A fitted model's guesses for known or invented materials (not calculations)

Formula & Method & Remark & Static dielectric constant ε$_{0}$ \\
\hline
a-Al$_{8}$Se$_{75}$S$_{17}$ & ML-r²SCAN & a learned potential made the glass & 7.8 \\
a-(Sc$_{2}$O$_{3}$)$_{0.361}$(ZrO$_{2}$)$_{0.367}$(ZnO)$_{0.272}$ & ML-r²SCAN & a learned potential made the glass & 20.8 \\
amorphous 52.7La$_{2}$O$_{3}$-30.5TiO$_{2}$-16.8ZrO$_{2}$ (mol%) & ML-r²SCAN & a learned potential made the glass & 25.1 \\
amorphous Si3S69Te28 & ML-r²SCAN & a learned potential made the glass & 12.0 \\
amorphous La63S37 oxide & ML-r²SCAN & a learned potential made the glass & 16.2 \\
amorphous Lu49Hf36Zr15 oxide & ML-r²SCAN & a learned potential made the glass & 17.9 \\
amorphous La66Ba25Al9 oxide & ML-r²SCAN & a learned potential made the glass & 22.2 \\
amorphous Al59Si15Hf15Ge11 oxide & ML-r²SCAN & a learned potential made the glass & 9.2 \\